A fitted model's guesses for materials that may not exist:

MgCrVO4 (Pbcm) / ML-r2SCAN+U / modulus of rigidity (G) 83 GPa
tetragonal Mo2N(100)/cubic LaZn(111) stack / ML-r2SCAN+rVV10 (remark: this method failed a lab check) / interface separation energy 2.73 J m⁻²
Ca (P63/mmc), dilute Ti solute / ML-r²SCAN / solution energy E_sol (elemental solute reference) 1.10 eV
SiGe (Ge content 59.375%)/SiGe (Ge content 93.75%) interface grown on Ge(110) / ML-HSE06 + SOC (remark: this method failed a lab check) / conduction band offset (Si0.0625Ge0.9375 relative to Si0.40625Ge0.59375) 0.07 eV
Y10Mn2AlFe4 (Cmcm) / ML-r²SCAN / plasma frequency 1.51 eV
cubic C1 Cu6 In2 (Fm-3m) / ML-r2SCAN, quasi-harmonic to first order / mean linear thermal expansion coefficient at 300 K from r2SCAN 18.1 ppm/°C
monoclinic Ba3P14(010) on a cubic Mg3NF3(100) substrate / ML-r2SCAN+rVV10 with HSE06 band edges / valence band offset (Ba3P14 relative to Mg3NF3) 0.78 eV
amorphous Se43Sb32Ba15Si10 / ML-r²SCAN (remark: a learned potential made the glass) / total dielectric constant (electronic + ionic) 20.2
a-Zr0.9Ge0.1O2 deposited on GaN / ML-r2SCAN with hybrid band edges (remark: a learned potential made the glass; this method failed a lab check) / conduction band offset (Zr0.9Ge0.1O2 relative to GaN) 1.42 eV
rhombohedral Ga2 Ge5 Ir4 (R-3m) / ML-PBEsol / bulk elastic modulus 159 GPa
CaHfO3/K0.5Na0.5TaO3 interface grown on SrTiO3(001) / an ML model of a dielectric-dependent hybrid + SOC (remark: this method failed a lab check) / conduction band offset (K0.5Na0.5TaO3 relative to CaHfO3) -2.63 eV
monoclinic Cr2 Fe1 Se4 (C2/m) / ML-HSE06 / electronic contribution to the dielectric constant 10.6